Within ML-HSE06 + SOC, the CdₓMg₁₋ₓTe (x = 0.625)/HgₓMg₁₋ₓTe (x = 0.125) heterojunction, (001) orientation, at the in-plane lattice constant of Zn₀.₀₆₂₅Mg₀.₉₃₇₅Te (remark: this method failed a lab check) is found to have a valence-band offset (Cd₀.₆₂₅Mg₀.₃₇₅Te minus Hg₀.₁₂₅Mg₀.₈₇₅Te) of 0.28 eV.
Al0.125Ga0.875P/Zn0.625Mg0.375Se on Si0.25Ge0.75(001) was studied in ML-HSE06 + SOC (remark: this method failed a lab check), where its valence-band offset (Al₀.₁₂₅Ga₀.₈₇₅P minus Zn₀.₆₂₅Mg₀.₃₇₅Se) equals 0.79 eV.
the ZnS₁₋ₓTeₓ (x = 0.5)/In₀.₉₃₇₅Al₀.₀₆₂₅As₀.₆₈₇₅P₀.₃₁₂₅ heterojunction, (001) orientation, at the in-plane lattice constant of InP was studied in ML-HSE06 + SOC (remark: this method failed a lab check), where its valence-band offset (ZnS₀.₅Te₀.₅ minus In₀.₉₃₇₅Al₀.₀₆₂₅As₀.₆₈₇₅P₀.₃₁₂₅) equals -0.32 eV.
Within ML-HSE06 + SOC, the AlₓGa₁₋ₓAs (x = 0.125)/ZnSe heterojunction, (110) orientation, at the in-plane lattice constant of GaAs (remark: this method failed a lab check) is found to have a valence-band offset (Al₀.₁₂₅Ga₀.₈₇₅As minus ZnSe) of 0.92 eV.